The numbers that follow are not calculations or measurements: all are machine-learned estimates of what the specified method would give. Some random noise has been added.

Within ML-predicted HSE06, the pairing energy (isolated neutral defects minus neutral pair, positive if bound) for a complex of Hf occupying one Mo site and a single Co interstitial at nearest-neighbour separation in bulk 2H-MoS2 comes to about 1.43 eV.
Going by ML-predicted r2SCAN, the relaxed separation energy per unit area for the Cu(111)-on-rock salt-type LiF(110) interface carrying O at an areal density of 4.5 nm^-2 (remark: not checked against measurements) should be about 0.5 J/m².
Turning to the Be(0001)-on-B-ended TaB2(0001) (aluminium diboride structure) interface carrying 5.2 atoms of Ti per square nanometre (remark: this method has passed no lab check, and failed one on pairs that react), the ML-predicted r2SCAN+rVV10 relaxed interfacial work of separation amounts to about 2.59 J/m2.
For the separation energy per unit area (after relaxation, impurity kept on the side that minimizes the energy) of K(110) in contact with TiAl-ended antiperovskite-type Ti3AlC(001) across an interface containing 8.7 atoms of Mg per square nanometre (remark: this method has passed no lab check, and failed one on pairs that react), ML-predicted r2SCAN+rVV10 yields about 0.6 J/m².
For the dopant segregation energy (positive if the dopant prefers the semiconductor interior to every interface site) for an interface between amorphous Sc0.9Hf0.1O1.55 and Si(001) containing Al on the Si sublattice (remark: an idealized interface; a learned potential made the glass), the ML-predicted r2SCAN value is -1.4 eV.
Next is SiGe, ordered as zinc blende (the real alloy is random) containing one Nb atom in place of a host Si atom and the Nb_Ge substitutional defect as nearest neighbours (remark: all defects neutral), where ML-predicted HSE06 puts the binding energy at 0.79 eV.
With exchange and correlation described by ML-predicted r2SCAN, the interface segregation energy (referenced to the dopant inside the semiconductor, negative if the best interface site attracts it) for As at a site normally held by Si at the plane of contact between Mo3Ga (relaxed from COD 4003990) and Si(111) (remark: an idealized interface) is about -0.5 eV.
